# Surrogate-model predictions for possibly hypothetical materials (not calculations)

ML-r²SCAN+rVV10 predicts that Mg(0001) on YTaO4(010) (M′-fergusonite structure) (remark: this method failed a lab check) has an ideal work of separation of 0.6 J m⁻².

ML-r²SCAN+rVV10 gives the Ta2C(01−12)/Li(110) interface (remark: this method failed a lab check) an ideal work of separation of 2.3 J m⁻².

ML-r²SCAN+rVV10 predicts that the GaPO4(01−12)/In(101) interface (remark: this method failed a lab check) has an ideal work of separation of 0.5 J m⁻².

ML-r²SCAN+rVV10 predicts that Cd(0001) on WSi2(101) (molybdenum disilicide structure) (remark: this method failed a lab check) has an ideal work of separation of 1.5 J m⁻².

ML-r²SCAN+rVV10 gives Cu3Au(111) on SrHfO3(001) (orthorhombic perovskite structure) (remark: this method failed a lab check) an ideal work of separation of 1.1 J m⁻².

ML-r²SCAN+rVV10 gives Bi(0001) on Ta-ended Ta2N(0001) (ε-Fe2N structure) (remark: this method failed a lab check) an ideal work of separation of 2.0 J m⁻².

ML-r²SCAN+rVV10 gives Li(110) on Sr2TiO4(001) (K2NiF4 structure) (remark: this method failed a lab check) an ideal work of separation of 1.1 J m⁻².

ML-r²SCAN+rVV10 gives the Nb2O5(100)/RuAl(110) interface (remark: this method failed a lab check) an ideal work of separation of 1.5 J m⁻².

ML-r²SCAN+rVV10 predicts that the B-terminated ScB2(0001)/AgMg(110) interface (remark: this method failed a lab check) has an ideal work of separation of 3.4 J m⁻².

ML-r²SCAN+rVV10 predicts that Ir(111) on YB6(111) (calcium hexaboride structure) (remark: this method failed a lab check) has an ideal work of separation of 3.3 J m⁻².

ML-r²SCAN+rVV10 predicts that In(101) on Y2Si2O7(110) (thortveitite structure) (remark: this method failed a lab check) has an ideal work of separation of 0.5 J m⁻².

ML-r²SCAN+rVV10 gives the rutile-type GeO2(100)/RuAl(110) interface (remark: this method failed a lab check) an ideal work of separation of 1.6 J m⁻².

ML-r²SCAN+rVV10 gives the W-terminated WC(0001)/Pt3Sn(111) interface (remark: this method failed a lab check) an ideal work of separation of 4.7 J m⁻².

ML-r²SCAN+rVV10 gives Ag(111) on Hf-ended HfB2(0001) (aluminium diboride structure) (remark: this method failed a lab check) an ideal work of separation of 3.3 J m⁻².

ML-r²SCAN+rVV10 predicts that the ThO2(110)/TiAl(101) interface (remark: this method failed a lab check) has an ideal work of separation of 1.4 J m⁻².

ML-r²SCAN+rVV10 gives the MgF2(100)/K(110) interface (remark: this method failed a lab check) an ideal work of separation of 0.2 J m⁻².

ML-r²SCAN+rVV10 gives the Al-terminated Ti3AlC2(0001)/Ir(001) interface (remark: this method failed a lab check) an ideal work of separation of 5.4 J m⁻².

ML-r²SCAN+rVV10 gives Cu(001) on TiSi2(001) (C49 structure) (remark: this method failed a lab check) an ideal work of separation of 3.2 J m⁻².

ML-r²SCAN+rVV10 gives the bixbyite-type In2O3(110)/W(110) interface (remark: this method failed a lab check) an ideal work of separation of 2.6 J m⁻².

ML-r²SCAN+rVV10 predicts that RuAl(110) on Ta2O5(111) (B-type pentoxide structure) (remark: this method failed a lab check) has an ideal work of separation of 1.3 J m⁻².

ML-r²SCAN+rVV10 predicts that the Al-terminated Ti2AlC(0001)/Fe(110) interface (remark: this method failed a lab check) has an ideal work of separation of 3.9 J m⁻².

ML-r²SCAN+rVV10 gives the Ni2Si(100)/Nb(110) interface (remark: this method failed a lab check) an ideal work of separation of 4.3 J m⁻².

ML-r²SCAN+rVV10 gives the TiB(210)/Sc(0001) interface (remark: this method failed a lab check) an ideal work of separation of 3.5 J m⁻².

ML-r²SCAN+rVV10 gives the diamond-type C(110)/Pb(001) interface (remark: this method failed a lab check) an ideal work of separation of 1.9 J m⁻².

ML-r²SCAN+rVV10 predicts that the anatase-type TiO2(101)/Zr(0001) interface (remark: this method failed a lab check) has an ideal work of separation of 2.6 J m⁻².

ML-r²SCAN+rVV10 gives the LaPO4(001)/Os(0001) interface (remark: this method failed a lab check) an ideal work of separation of 1.0 J m⁻².

ML-r²SCAN+rVV10 gives the TaB(111)/Os(0001) interface (remark: this method failed a lab check) an ideal work of separation of 5.5 J m⁻².

ML-r²SCAN+rVV10 predicts that the HfGeO4(001)/TiN(001) interface (remark: this method failed a lab check) has an ideal work of separation of 1.2 J m⁻².

ML-r²SCAN+rVV10 gives the BaO-terminated BaZrO3(001)/Sn(100) interface (remark: this method failed a lab check) an ideal work of separation of 0.6 J m⁻².

ML-r²SCAN+rVV10 gives Au(111) on V-ended SrVO3(001) (cubic perovskite structure) (remark: this method failed a lab check) an ideal work of separation of 1.0 J m⁻².

ML-r²SCAN+rVV10 gives the Nb2C(0001)/Au(001) interface (remark: this method failed a lab check) an ideal work of separation of 4.2 J m⁻².

ML-r²SCAN+rVV10 gives the YF3(010)/Sb(0001) interface (remark: this method failed a lab check) an ideal work of separation of 0.2 J m⁻².